Q: What does ML-r2SCAN+rVV10 with HSE06 band edges give for a film of TiSi2-type RuAl₂(101) on chalcopyrite CuBS₂(101)?
A: The valence offset (film less substrate) is 1.35 eV.

Q: What does ML-r2SCAN+rVV10 with HSE06 band edges give for a film of ZrOSe(100) [P2₁3] on orthorhombic BaTiO₃(010), coincidence cell 2?
A: The valence offset (film less substrate) is 2.27 eV.

Task: estimate the ML-r2SCAN+rVV10 with HSE06 band edges result for a film of cubic NaBr(100) on monoclinic V₂O₅(001).
Answer: valence offset (film less substrate) 2.15 eV

Task: estimate the ML-r2SCAN+rVV10 with HSE06 band edges result for I-42d CdSiAs2(101) on I41/a HfGeO4(001).
Answer: valence offset (film less substrate) 4.04 eV